Estimates for ideal, clean interfaces

| Compound | Functional | Remark | Ideal work of separation [J/m^2] |
|---|---|---|---|
| Re(0001) on ZnGa2O4(001) (spinel structure) | ML-r2SCAN+rVV10 | this method failed a lab check: a work of adhesion's change between two substrates | 1.4 |
| PtGeSe (010) with an Ag$_{2}$F (01-11) overlayer | ML-r2SCAN+rVV10 | this method failed a lab check: work of separation | 1.02 |
| SrSn (010) with an YbHg (110) overlayer | ML-r2SCAN+rVV10 | - | 1.23 |
| Im-3m Li(100) on Pm-3m LaPd3(100) | ML-r2SCAN+rVV10 | - | 2.71 |